Surrogate-model predictions

Formula	Functional	Remark	Result
hexagonal Mo<sub>2</sub>GaC(0001) deposited on TaN(10-10) (P-6m2)	ML-r²SCAN+rVV10	-	work of separation per unit area 3.8 J/m^2
tetragonal BaCu<sub>2</sub>O<sub>2</sub>(001) deposited on cubic C(100)	ML-r²SCAN+rVV10	-	work of separation per unit area 2.27 J/m^2
orthorhombic Fe<sub>3</sub>C(010) deposited on orthorhombic Mo<sub>2</sub>C(010)	ML-r²SCAN+rVV10	-	work of separation per unit area 5.2 J/m^2
orthorhombic Pt<sub>2</sub>Ge<sub>3</sub>(100) deposited on zircon-type HfSiO<sub>4</sub>(100)	ML-r²SCAN+rVV10	this method failed a lab check: work of separation	work of separation per unit area 0.9 J/m^2
hexagonal MoN(10-10) deposited on orthorhombic YSi(111)	ML-r²SCAN+rVV10	-	work of separation per unit area 2.84 J/m^2
P-42m AgIn5Se8(001) on Pnma SrZrO3(010)	ML-r²SCAN+rVV10	-	work of separation per unit area 0.66 J/m^2
pyrite-type PdAs<sub>2</sub>(110) deposited on spinel Mg<sub>2</sub>GeO<sub>4</sub>(110)	ML-r²SCAN+rVV10	this method failed a lab check: work of separation	work of separation per unit area 1.46 J/m^2
monoclinic Ir<sub>4</sub>Si<sub>5</sub>(100) deposited on cubic ZrO<sub>2</sub>(111)	ML-r²SCAN+rVV10	this method failed a lab check: work of separation	work of separation per unit area 1.56 J/m^2
I41/amd Sn(110) on P4/nmm ThOTe(001)	ML-r²SCAN+rVV10	this method failed a lab check: work of separation	work of separation per unit area 0.54 J/m^2
Pmmn RuB2(100) on Pm-3m TbHg(111)	ML-r²SCAN+rVV10	-	work of separation per unit area 3.23 J/m^2
film of Pt(001) on PbWO<sub>4</sub>(001) (scheelite type)	ML-r²SCAN+rVV10	this method failed a lab check: a work of adhesion's change between two substrates	interface separation energy 0.84 J/m^2
β-PbF<sub>2</sub>(110) deposited on cubic Y<sub>3</sub>Al<sub>5</sub>O<sub>12</sub>(110)	ML-r²SCAN+rVV10	-	work of separation per unit area 1.77 J/m^2
hexagonal BN(0001) deposited on rhombohedral MgCN<sub>2</sub>(11-20)	ML-r²SCAN+rVV10	-	work of separation per unit area 0.36 J/m^2
P213 RuSi(110) on Fm-3m Na2Se(110)	ML-r²SCAN+rVV10	-	work of separation per unit area 1.13 J/m^2
cubic Mo<sub>3</sub>Si(110) deposited on rock-salt LaBi(100)	ML-r²SCAN+rVV10	-	work of separation per unit area 2.11 J/m^2
Fm-3m ZrB12(111) on P-3m1 Ti2O(0001)	ML-r²SCAN+rVV10	-	work of separation per unit area 8.64 J/m^2